A fitted model's guesses for known or invented materials (not simulated directly)

ML-r2SCAN meta-GGA run on cubic Li3BO3 (P2_13, No. 198) finished: electron effective mass m* = 0.7 m_0
ML-r2SCAN meta-GGA run on tetragonal Y4RhAg3 (P4/mmm, No. 123) finished: shear modulus = 29 GPa
ML-r2SCAN meta-GGA run on tetragonal AgCuAl2S4 (I-4, No. 82) finished: high-frequency relative permittivity = 5.6
ML-HSE06+SOC run on Si0.53125Ge0.46875/Si0.75Ge0.125Sn0.125 on Si0.75Ge0.25(001) (remark: this method failed a lab check) finished: electron barrier from Si0.53125Ge0.46875 into Si0.75Ge0.125Sn0.125 = -0.2 eV